To the reader: each result here is what a machine-learned model estimates the named functional would give, not a calculation or measurement. Some random noise has been added.

Going by estimated r²SCAN+rVV10, the relaxed adhesion energy (work per area to split the interface, minimized over which surface keeps the impurity) for the Co (0001)/AlN (10-10) stack with manganese at 4.1 atoms per nm² between the layers (remark: this method failed its lab check) should be 2.12 J/m².
For a system consisting of a layer of Au (111) on a substrate of V-terminated SrVO3 (001) with sulfur at a dose of 1.0e15 cm^-2 sandwiched between them (remark: not checked against measurements), the estimated DFT-r2SCAN work of separation (relaxed, with the impurity staying on whichever surface gives the lower energy) is about 0.45 J/m².
For the Pd (111)-on-OsO2 (110) interface carrying 1.0e15 atoms/cm² of hydrogen (remark: this method has passed no lab check, and failed one on pairs that react), the work of separation (relaxed separated slabs minus the joined interface, per unit area, with the impurity on its preferred side) expected from estimated r²SCAN+rVV10 is 1.5 J/m².
For a layer of Nb (110) on a substrate of S-terminated Ti2SC (0001) with sulfur impurities at 9.0e14 cm⁻² sandwiched between them (remark: this method has passed no lab check, and failed one on pairs that react), estimated r²SCAN+rVV10 gives the relaxed separation work as 0.39 J/m².
System: the Bi (0001)/WO3 (-101) boundary decorated with an amount of sulfur equivalent to 1/2 ML (remark: this method failed a lab check: a work of adhesion's change between two substrates); functional: estimated r²SCAN+rVV10; relaxed separation energy per unit area: about 0.26 J/m².
The impurity-modified work of separation for the interface between Au (111) and zinc blende-type SiC (110) containing carbon at 0.46 monolayer coverage (remark: not checked against measurements), according to estimated DFT-r2SCAN, is 0.59 J/m².
